## Si<sub>0.75</sub>Ge<sub>0.125</sub>Sn<sub>0.125</sub>/Al<sub>x</sub>Ga<sub>1−x</sub>As (x = 0.75), (001) orientation, at the in-plane lattice constant of InAs<sub>0.8125</sub>Sb<sub>0.1875</sub>
ML-HSE06 + SOC results
remark: this method failed a lab check
valence band step from Al<sub>0.75</sub>Ga<sub>0.25</sub>As to Si<sub>0.75</sub>Ge<sub>0.125</sub>Sn<sub>0.125</sub>: 0.45 eV

## AlMg<sub>3</sub>La<sub>2</sub> (space group R-3m, no. 166)
ML-r²SCAN results
bulk modulus B<sub>0</sub>: 43.7 GPa